Throughout this document, values are a machine-learned model's estimates of what the named functional would produce, not calculations or measurements. Some random noise has been added.

The predicted binding energy E$_{b}$ (> 0 is attractive) for neutral pair from neutral constituents for Ni on Mo's site next to interstitial Ta in 2H-MoS2 (P63/mmc), using estimated HSE06 hybrid DFT, is about 4.96 eV.
Estimated HSE06 hybrid DFT binding energy of the complex (positive means attraction) for neutral pair from neutral constituents for a C_Y-V_O pair in C-type yttrium(III) oxide: about 2.2 eV.
According to estimated HSE06 hybrid DFT, the binding energy (positive if they attract) (between neutral defects) for hydrogen in an interstitial position paired with sodium in an interstitial position in alpha-quartz silicon dioxide (P3221, trigonal) equals about 1.0 eV.
Property: association energy for neutral pair from neutral constituents (isolated defects minus complex); system: Cl incorporated on the O sublattice neighboring Ru incorporated on the Ge sublattice in quartz-type GeO2; estimated HSE06 hybrid DFT value: about 4.9 eV.
Entry for the C_La–Co_i center in rhombohedral lanthanum aluminate (R-3c): estimated HSE06 hybrid DFT binding energy Eb for neutral pair from neutral constituents (positive if bound) = about 3.8 eV.
Q: What is the estimated HSE06 hybrid DFT binding energy E_b for neutral defects (energy cost of separating the pair) for Br_{C}-As_{Si} in 3C-CSi? A: 1.1 eV.
For reference, the estimated HSE06 hybrid DFT complex binding energy (neutral pair from neutral constituents, positive means attraction) for the Mn–Ge complex (Mnᵢ–Ge_Zr) in monoclinic zirconia is 1.8 eV.
Within the estimated HSE06 hybrid DFT approximation, the E_bind for neutral pair from neutral constituents (> 0 is attractive) for a pair made of F substituting for O and the Ag interstitial in N2 O1 Si2 (#36) takes the value 0.5 eV.
The binding energy (positive if they attract) (between neutral defects) obtained with estimated HSE06 hybrid DFT for the Bi–Hf complex (Bi_O–Hf_Zr) in baddeleyite (zirconia) is -0.1 eV.
